# Neural-network predictions for possibly hypothetical materials (not calculations)

Rb2Y2Nb2SiO11 in Cc by ML-r²SCANh (remark: without LO-TO splitting) => highest phonon wavenumber at q = 0 (without LO–TO splitting) 1011 cm⁻¹
GaSb0.5As0.5/Al0.5In0.5As heterostructure on In0.375Ga0.625As(001) by ML-HSE06+SOC (remark: this method failed a lab check) => valence band step from In0.5Al0.5As to GaAs0.5Sb0.5 0.7 eV
MgSe/In0.125Al0.625Ga0.25As0.625Sb0.375 heterostructure on InP(001) by ML-HSE06+SOC (remark: this method failed a lab check) => valence band step from In0.125Al0.625Ga0.25As0.625Sb0.375 to MgSe -2.0 eV
tungsten rhenium carbide WRe2C3 in P4/nmm, #129 by ML-DFT (r2SCAN) => E_f 0.0 eV atom⁻¹
strontium manganese cobalt phosphide SrMnCoP2 in I-4m2, #119 by ML-DFT (r2SCAN) => estimated E_gap 0.0 eV
NiTe2 contact to single-layer WS2 by ML-r²SCAN+rVV10 with HSE06 band edges (remark: this method failed a lab check) => n-type SBH 0.8 eV
SrCo2(AsO4)2 in P-1 by ML-r²SCAN+U => effective mass of a hole (m*_h) 17 m0
strontium neodymium gallium oxide SrNdGaO4 in P21/c, #14, (100) surface plane by ML-DFT (r2SCAN) (remark: 4f levels left out) => ionization energy 5.0 eV
HfRh5 in P-3m1, (10-12) surface by ML-r²SCAN+rVV10 => surface energy 2.6 J m-2
Si0.71875Ge0.28125/Si on Ge(001) by ML-HSE06+SOC (remark: this method failed a lab check) => valence band step from Si to Si0.71875Ge0.28125 0.1 eV
Na2O12S3Sr2 in P213, #198, (100) surface plane by ML-DFT (r2SCAN) => ionization energy 6.6 eV
AsCs2Se2 in Ibam, #72 by ML-r²SCAN+rVV10 => average electron effective mass 2.4 m0
a-Al0.16Se0.84 by ML-r²SCAN+rVV10 (remark: a learned potential made the glass) => per-atom formation energy -0.2 eV atom⁻¹
Cd4ZnTe5 in R3m by ML-DFT (r2SCAN) => optical permittivity ε_opt 7.5
yttrium aluminum indium oxide Y5Al3In2O15 in Pnma, #62 by ML-DFT (r2SCAN) => effective mass of a hole (m*_h) 3.2 m0
interface between MoRh3 and AlGaN2(10-10) by ML-r²SCAN with HSE06 band edges (remark: this method failed a lab check) => n-type SBH 2.2 eV
cubic Rb2TeCl6(100) grown on cubic Si(110), lattice match 3 by ML-r²SCAN+rVV10 (remark: this method failed a lab check) => ideal work of separation 0.5 J m-2
Cu6IrN5O8Se2 in C2/m, #12 by ML-r²SCAN+rVV10 => E_f -0.3 eV atom⁻¹
tetragonal CaHI(001) covered by tetragonal W2B(001) by ML-r²SCAN+rVV10 with HSE06 band edges (remark: this method failed a lab check) => n-type SBH 0.9 eV
bilayer AcOBr by ML-r²SCAN+rVV10 (remark: this method failed a lab check) => W_sep 0.35 J m-2
intermetallic Cu6ZnIn in P-6m2, #187 by ML-DFT (r2SCAN) => plasma frequency ω_p 7.8 eV
amorphous Mo53Hf29Si18 oxide by ML-r²SCAN+rVV10 (remark: a learned potential made the glass) => modulus of elasticity in tension 58 GPa
amorphous Te23As7Se70 by ML-r²SCAN+D3 (remark: a learned potential made the glass) => ΔE_form 0.1 eV atom⁻¹
interface between Zr3Ir and GaP(100) by ML-DFT (r2SCAN) => energy per unit interface area -0.6 J m-2
orthorhombic CdP2(100) grown on bixbyite Lu2O3(100) by ML-r²SCAN+rVV10 (remark: this method failed a lab check) => ideal work of separation 1.2 J m-2
amorphous Al69B23P8 oxide by ML-r²SCAN with HSE06's shift (remark: a learned potential made the glass; this method failed a lab check) => estimated optical band gap (Tauc) 6.3 eV
potassium bismuth scandium selenide K3Bi2ScSe6 in C2/m, #12 by ML-r²SCAN+rVV10 (remark: without LO-TO splitting) => highest phonon wavenumber at q = 0 (without LO–TO splitting) 217 cm⁻¹
Cu(001) on RhSi(110) (FeSi structure) by ML-r²SCAN+rVV10 (remark: this method failed a lab check) => ideal work of separation 3.0 J m-2
intermetallic TaMnRuIr in F-43m, #216 by ML-DFT (r2SCAN) => plasma frequency ω_p 2.6 eV
La8Zr7Al8Pd11 in Pnma, Zr and Pd on each other's sites, charge: 0 by ML-DFT (r2SCAN) => antisite pair formation energy (nearby sites) 1.3 eV
ZnTe0.625Se0.375/Zn0.4375Cd0.3125Mg0.25Se0.5625Te0.4375 heterostructure on InP(001) by ML-HSE06+SOC (remark: this method failed a lab check) => conduction band step from ZnSe0.375Te0.625 to Zn0.4375Cd0.3125Mg0.25Se0.5625Te0.4375 -0.3 eV
YMg3Hf12C4N12 in Im-3m by ML-DFT (r2SCAN) => E_f -1.6 eV atom⁻¹